Surrogate-model predictions

compound; space group; system; theory; result
4H-SiC; -; F-As pair (F_i–As_C); ML-predicted HSE06; pairing energy (neutral pair from neutral constituents, positive if bound) 3.78 eV
monoclinic Ga2O3; -; Y-Hf pair (Y_Ga–Hf_Ga); ML-predicted HSE06; pairing energy ((Hf_Ga–Y_Ga)[+] from Hf_Ga[+] + Y_Ga[0], positive if bound) 0.07 eV
alpha-Al2O3; R-3c; C on Al's site next to Li on Al's site; ML-predicted HSE06; pairing energy (Fermi level in the middle of the gap, positive if bound) 1.63 eV
ferroelectric orthorhombic HfO2; -; Cu-W pair (Cu_i–W_Hf); ML-predicted HSE06; pairing energy (neutral pair from neutral constituents, positive if bound) 1.17 eV